1. La₇S₂I₉(001) slab [C222]: ML-r²SCAN+rVV10 electron work function 3.5 eV
2. Al4Zr3WN8 [Pmmn]: ML-r²SCAN estimated band gap Eg 0.2 eV
3. largely disordered Cu/ZrO₂ interface: ML-r²SCAN (remark: a learned potential made the glass) unrelaxed Wad 1.0 J/m²
4. GdTa₇O₁₉ [P-6c2]: ML-r²SCAN average linear thermal expansion coefficient at 300 K 5 ×10⁻⁶ K⁻¹
5. NaAg(331) slab [Fm-3m]: ML-RPBE RPBE adsorption energy of S -1.1 eV
6. GeAs₂S₄ [R3m]: ML-r²SCAN+rVV10 bulk modulus 37 GPa
7. cubic Ge(110)/monoclinic SrBi₂O₄(100): ML-r²SCAN+rVV10 with HSE06 band edges valence band lineup (film measured from the substrate) 2.6 eV
8. Rh(001) on MoSi2(001) (molybdenum disilicide structure): ML-r²SCAN+rVV10 (remark: this method failed a lab check) separation work 5.4 J/m²